{"formula": "In0.6875Al0.3125P/In0.8125Al0.0625Ga0.125As on In0.0625Al0.9375P(001)", "xc": "ML-HSE06 + SOC", "remark": "this method failed a lab check", "valence band offset Ev(first layer) − Ev(second layer) [eV]": -0.8}
{"formula": "InAs0.625P0.375/In0.1875Al0.8125As0.4375Sb0.5625 on In0.6875Ga0.3125As(001)", "xc": "ML-HSE06 + SOC", "remark": "this method failed a lab check", "valence band offset Ev(first layer) − Ev(second layer) [eV]": -0.2}
{"formula": "AlAs₀.₉₃₇₅Sb₀.₀₆₂₅–In₀.₆₂₅Ga₀.₃₇₅As heterointerface on In₀.₁₂₅Al₀.₈₇₅Sb(001)", "xc": "ML-HSE06 + SOC", "remark": "this method failed a lab check", "valence band offset Ev(first layer) − Ev(second layer) [eV]": -0.2}
{"formula": "Al₀.₃₁₂₅Ga₀.₆₈₇₅As₀.₈₇₅Sb₀.₁₂₅–Al₀.₅Ga₀.₅As₀.₃₇₅P₀.₆₂₅ heterointerface on GaAs(110)", "xc": "ML-HSE06 + SOC", "remark": "this method failed a lab check", "valence band offset Ev(first layer) − Ev(second layer) [eV]": 0.6}
{"formula": "CdS0.3125Se0.6875/Al0.75Ga0.25Sb on GaSb(001)", "xc": "ML-HSE06 + SOC", "remark": "this method failed a lab check", "valence band offset Ev(first layer) − Ev(second layer) [eV]": -1.3}
{"formula": "In0.375Ga0.625As0.25P0.75/GaAs0.8125P0.1875 on In0.125Ga0.875As(110)", "xc": "ML-HSE06 + SOC", "remark": "this method failed a lab check", "valence band offset Ev(first layer) − Ev(second layer) [eV]": -0.3}
{"formula": "In₀.₉₃₇₅Al₀.₀₆₂₅P–In₀.₃₁₂₅Al₀.₆₈₇₅As₀.₉₃₇₅Sb₀.₀₆₂₅ heterointerface on In₀.₃₇₅Al₀.₆₂₅As(001)", "xc": "ML-HSE06 + SOC", "remark": "this method failed a lab check", "valence band offset Ev(first layer) − Ev(second layer) [eV]": -0.2}
{"formula": "In₀.₅Ga₀.₅As₀.₀₆₂₅Sb₀.₉₃₇₅–In₀.₄₃₇₅Al₀.₅₆₂₅As heterointerface on In₀.₁₂₅Al₀.₈₇₅Sb(001)", "xc": "ML-HSE06 + SOC", "remark": "this method failed a lab check", "valence band offset Ev(first layer) − Ev(second layer) [eV]": 0.6}
{"formula": "In₀.₃₇₅Al₀.₀₆₂₅Ga₀.₅₆₂₅As–Zn₀.₁₈₇₅Cd₀.₂₅Mg₀.₅₆₂₅S₀.₄₃₇₅Se₀.₁₈₇₅Te₀.₃₇₅ heterointerface on InP(001)", "xc": "ML-HSE06 + SOC", "remark": "this method failed a lab check", "valence band offset Ev(first layer) − Ev(second layer) [eV]": 0.8}
{"formula": "Si₀.₃₁₂₅Ge₀.₆₅₆₂₅Sn₀.₀₃₁₂₅–Si₀.₈₁₂₅Ge₀.₁₈₇₅ heterointerface on Si(001)", "xc": "ML-HSE06 + SOC", "remark": "this method failed a lab check", "valence band offset Ev(first layer) − Ev(second layer) [eV]": 0.6}
{"formula": "In0.5Ga0.5As0.9375Sb0.0625/In0.5Al0.5As on GaSb(001)", "xc": "ML-HSE06 + SOC", "remark": "this method failed a lab check", "valence band offset Ev(first layer) − Ev(second layer) [eV]": 0.3}
{"formula": "In₀.₅Ga₀.₅As–CdS heterointerface on InP(001)", "xc": "ML-HSE06 + SOC", "remark": "this method failed a lab check", "valence band offset Ev(first layer) − Ev(second layer) [eV]": 1.4}